Predictions of a model fitted to DFT for materials that may not exist (not simulated directly)

Within ML-r2SCAN meta-GGA, Al3CoCuEr6Ga3Ge4 in P-62m is found to have a vibrational free energy (298 K) of -26 meV/atom. As2BNbO12Se in Cc was studied in ML-r2SCAN meta-GGA, where its vibrational free energy (298 K) equals 60 meV/atom. Within ML-r2SCAN meta-GGA, CaHg2Si2 in P4/nmm is found to have a vibrational free energy (298 K) of -45 meV/atom. Zn2FeNbO6 in P21/c was studied in ML-r2SCAN+U, where its vibrational free energy (298 K) equals 34 meV/atom. Within ML-r2SCAN meta-GGA, AlBO2 in R-3m is found to have a vibrational free energy (298 K) of 92 meV/atom. Within ML-r2SCAN+rVV10, GeO2Se2Sr2 in Imm2 is found to have a vibrational free energy (298 K) of -10 meV/atom. Within ML-r2SCAN meta-GGA, LaSi2As2 in I4/mmm is found to have a vibrational free energy (298 K) of -17 meV/atom. CaScRh2Zn in Imm2 was studied in ML-r2SCAN meta-GGA, where its vibrational free energy (298 K) equals -30 meV/atom. Within ML-r2SCAN meta-GGA, BaO5Ti2 in C2/c is found to have a vibrational free energy (298 K) of 36 meV/atom. IrOBr4 in P312 was studied in ML-r2SCAN+rVV10, where its vibrational free energy (298 K) equals -30 meV/atom. Within ML-r2SCAN meta-GGA, Na2HfGe2O7 in C2/c is found to have a vibrational free energy (298 K) of 35 meV/atom. NbH4CNb7 in P1 was studied in ML-r2SCAN+rVV10, where its vibrational free energy (298 K) equals 61 meV/atom. PScSi in P-6m2 was studied in ML-r2SCAN meta-GGA, where its vibrational free energy (298 K) equals 14 meV/atom. CsLiOP in Cm was studied in ML-r2SCAN+rVV10, where its vibrational free energy (298 K) equals 1 meV/atom. MnMoS4 in P-6m2 was studied in ML-r2SCAN+rVV10, where its vibrational free energy (298 K) equals 22 meV/atom. GeK3Te3 in C2/m was studied in ML-r2SCAN+rVV10, where its vibrational free energy (298 K) equals -66 meV/atom. Within ML-r2SCAN meta-GGA, Cs2NaRh(CN)6 in P21/c is found to have a vibrational free energy (298 K) of 45 meV/atom. Within ML-r2SCAN meta-GGA, Rb3Sb11S18 in C2/m is found to have a vibrational free energy (298 K) of -35 meV/atom. AuBeZr in F-43m was studied in ML-r2SCAN meta-GGA, where its vibrational free energy (298 K) equals -9 meV/atom. Be2GaN4P in Pc was studied in ML-r2SCAN meta-GGA, where its vibrational free energy (298 K) equals 101 meV/atom. Y3ReO7 in Amm2 was studied in ML-r2SCAN meta-GGA, where its vibrational free energy (298 K) equals 34 meV/atom. Fe2Se13Sr2Ti4 in C2/m was studied in ML-r2SCAN+U, where its vibrational free energy (298 K) equals -35 meV/atom. Fe2Mn in Fd-3m was studied in ML-r2SCAN meta-GGA, where its vibrational free energy (298 K) equals -4 meV/atom. BiPZn in C2/c was studied in ML-r2SCAN meta-GGA, where its vibrational free energy (298 K) equals -42 meV/atom. Cd2Gd6MgS12 in I41/a was studied in ML-r2SCAN meta-GGA, where its vibrational free energy (298 K) equals -21 meV/atom. Mn2Si in Fddd was studied in ML-r2SCAN meta-GGA, where its vibrational free energy (298 K) equals 12 meV/atom. Within ML-r2SCAN meta-GGA, Ca3IrO14Sr5 in R-3c is found to have a vibrational free energy (298 K) of 22 meV/atom. CdP2 in P21/c was studied in ML-r2SCAN meta-GGA, where its vibrational free energy (298 K) equals -5 meV/atom. Within ML-r2SCAN meta-GGA, Ti2Co21Os6 in Fm-3m is found to have a vibrational free energy (298 K) of -8 meV/atom. Within ML-r2SCAN meta-GGA, Ba3BiO6Ta in R-3c is found to have a vibrational free energy (298 K) of -3 meV/atom. In3NbO7 in C2221 was studied in ML-r2SCAN meta-GGA, where its vibrational free energy (298 K) equals 30 meV/atom. Within ML-r2SCAN meta-GGA, AsClMgSr in P4/nmm is found to have a vibrational free energy (298 K) of -27 meV/atom.